tetragonal PbClF(001) covered by orthorhombic CoB(110) was studied in ML-r2SCAN+rVV10 with HSE06 band edges (remark: this method failed a lab check), where its n-type Schottky barrier height equals 1.04 eV.
Mg replacing Al in triclinic BaAl₂(P₂O₇)₂ (#2) (in the growth regime where the defect forms most readily) was studied in ML-r2SCAN with HSE06 band edges (remark: further charges may be stable), where its formation energy with the Fermi level at midgap equals -0.46 eV.
hexagonal Mg₃CoPd₂Sn₃ intermetallic (#189) was studied in ML-DFT-r2SCAN, where its ħω_p equals 3.73 eV.
monoclinic CdSrSeBr₂ (#14) was studied in ML-DFT-HSE06, where its predicted energy gap equals 3.36 eV.